Q: What does an ML model of the study of adsorption in HSE06+D4 (starting from r2SCAN's structures) give for a (0001)-oriented surface of MgSc₂O₆ (magnesium scandium oxide) (space group P6/mmm, hexagonal)?
A: The HSE06+D4 adsorption energy of hydrogen is -1.0 eV.

Q: What does ML-BEEF-vdW, on RPBE's structures give for a (12-31)-oriented surface of Hf₂Ni₁₂P₇ (hafnium nickel phosphide) (space group P-6, hexagonal)?
A: The E_ads(H) from BEEF-vdW is -0.7 eV.

Q: What does ML-DFT (r2SCAN) give for a (2 1 0)-oriented surface of MnGd₃N₂ (manganese gadolinium nitride) (space group Pm, monoclinic)?
A: The ΔE_HCOO* (r2SCAN) is -3.9 eV.

Q: What does ML-RPBE give for an ordered Hf₀.₈Ti₀.₂Zn(1 1 3) slab (space group P4/mmm, tetragonal)?
A: The energy of adsorption of CO (GGA-RPBE) is -2.4 eV.

Q: What does an ML model of the study of adsorption in HSE06+D4 (starting from r2SCAN's structures) give for a Si₂B₂O₇(0 0 1) slab (space group P2₁/c, monoclinic)?
A: The HSE06+D4 adsorption energy of oxygen is 2.8 eV.

Q: What does an ML model of the study of adsorption in HSE06+D4 (starting from r2SCAN's structures) give for a (0001)-oriented surface of Ni₂ZnSi₂ (nickel zinc silicide) (space group P-3m1, trigonal)?
A: The HSE06+D4 adsorption energy of hydrogen is -0.4 eV.

Q: What does an ML model of the study of adsorption in HSE06 (starting from r2SCAN's structures) give for a (01-11)-oriented surface of Sr-Y-Al compound SrY₃Al₈ (space group P3m1, trigonal)?
A: The hydrogen adsorption energy calculated with the HSE06 hybrid functional is -0.7 eV.

Task: estimate the ML-RPBE result for a (0001)-oriented surface of CrFe₃Si₂ (chromium iron silicide) (space group P-3m1, trigonal).
Answer: energy of adsorption of COOH (GGA-RPBE) -1.1 eV